Estimated by a model fitted to DFT

tetragonal Nb5Ge3(110) on monoclinic InTaO4(010)
functional: estimated r²SCAN+rVV10
remark: this method failed a lab check: work of separation
work of interfacial separation: 2.29 J/m2

tetragonal Ti5Te4(100) on cubic LaCd(100)
functional: estimated r²SCAN+rVV10
work of interfacial separation: 1.27 J/m2